{"compound": "BaIn2O4", "space_group": "#14", "system": "K_Ba", "method": "ML-r2SCAN with HSE06 band edges", "remark": "further charges may be stable", "(0/-1) acceptor level above the valence band [eV]": 0.71}
{"compound": "K2AgNbSe4", "space_group": "#70", "method": "ML-HSE06 hybrid DFT", "electronic dielectric constant": 4.63}
{"compound": "Fd-3m LuIr2(100) on Pnma BaBr2(101)", "method": "ML-r2SCAN+rVV10", "remark": "this method failed a lab check", "separation work [J m⁻²]": 1.05}
{"compound": "NbH2/GaN(10-10) metal-semiconductor junction", "method": "ML-r2SCAN with HSE06 band edges", "remark": "this method failed a lab check", "φ_Bn [eV]": 0.80}
{"compound": "(0001) Y5N4 surface", "space_group": "#166", "method": "ML-r2SCAN+rVV10", "workfunction [eV]": 4.22}
{"compound": "K2SrF4", "space_group": "Pbam", "method": "ML-r2SCAN0", "estimated energy gap [eV]": 7.71}
{"compound": "Pd2Ge3CF18", "space_group": "P-1", "method": "ML-r2SCAN meta-GGA", "heat of formation [eV/atom]": -2.14}
{"compound": "Rb2FrAsS4", "space_group": "P2/m", "method": "ML-HSE06 hybrid DFT", "estimated energy gap [eV]": 2.69}
{"compound": "In(101) on C-ended Ti3AlC(001) (antiperovskite structure)", "method": "ML-r2SCAN+rVV10", "remark": "this method failed a lab check", "ideal work of separation (W_sep) [J m⁻²]": 1.82}
{"compound": "amorphous SiBZrOxNy (Si:B:Zr = 75:19:6, O:N = 46:54)", "method": "ML-r2SCAN+rVV10", "remark": "a learned potential made the glass", "elastic modulus (E) [GPa]": 147}
{"compound": "(201) Fe2Co5O surface", "space_group": "#55", "method": "ML-RPBE", "N adsorption energy (RPBE) [eV]": -0.34}
{"compound": "TlCu2SnBi2Au", "space_group": "#47", "method": "ML-r2SCAN meta-GGA", "heat of formation [eV/atom]": 0.04}
{"compound": "MnPd2Y6", "space_group": "P1", "method": "ML-r2SCAN+rVV10", "plasma frequency [eV]": 1.43}
{"compound": "Mg7CoMo16O32", "space_group": "I-42m", "system": "(102) surface", "method": "ML-r2SCAN+U", "IP [eV]": 4.21}
{"compound": "NaAgSnTeSe2", "space_group": "#44", "method": "ML-HSE06 hybrid DFT", "estimated energy gap [eV]": 0.80}
{"compound": "(111) Ba2AuNbO6 surface", "space_group": "#225", "method": "ML-r2SCAN meta-GGA", "specific surface energy [J m⁻²]": 1.11}